| Formula | Space group | System | Theory | Remark | Result |
|---|---|---|---|---|---|
| AgSiNbO5 | C2/c | (100) surface, from the bulk band edges | ML-r²SCAN | - | ionization energy 6.2 eV |
| AlAs0.25P0.75/Al0.375Ga0.625As on GaAs(001) | - | - | ML-HSE06+SOC | this method failed a lab check | hole barrier from the first layer into the second layer -0.6 eV |
| KV2S4 | C2/m | (001) surface | ML-r2SCAN+rVV10 | - | work function Φ 2.2 eV |
| N18H15ClO | Pc | - | ML-r2SCAN+rVV10 | - | hole effective mass m_h* 17 m_0 |
| Fm-3m AcH2(111) on P63/mmc MoTe2(0001) | - | - | ML-r2SCAN+rVV10 | this method failed a lab check | ideal work of separation 0.8 J m-2 |
| junction between ZnTe and Hg₀.₃₁₂₅Mg₀.₆₈₇₅Se₀.₂₅Te₀.₇₅ on a (001) InAs substrate | - | - | ML-HSE06+SOC | this method failed a lab check | electron barrier from the first layer into the second layer -0.8 eV |
| HfRh₃/InAlAs₂(001) Schottky contact | - | - | ML-r2SCAN with HSE06 band edges | this method failed a lab check | n-type Schottky barrier height 0.6 eV |
| Mn in Rh at 450 K | - | - | ML-r²SCAN | - | ΔG_seg (bulk → GB) -0.1 eV |
| orthorhombic CaTiO₃(010) covered by tetragonal CaMoO₄(001) | - | - | ML-r2SCAN+rVV10 with HSE06 band edges | - | hole barrier from the film into the substrate -1.2 eV |
| CuGaO₂ | R3̄m | F substituting for O (F_O), in the growth that favours it most | ML-r2SCAN with HSE06 band edges | further charges may be stable | formation energy with the Fermi level at midgap 1.6 eV |
| CrBO3 | R-3c | (10-14) surface | ML-r²SCAN | - | surface energy 1.2 J m-2 |
| amorphous Hf38Al30Lu20Ta12 oxide | - | - | ML-r2SCAN with HSE06's shift | a learned potential made the glass; this method failed a lab check | estimated band gap energy by the Tauc method 5.2 eV |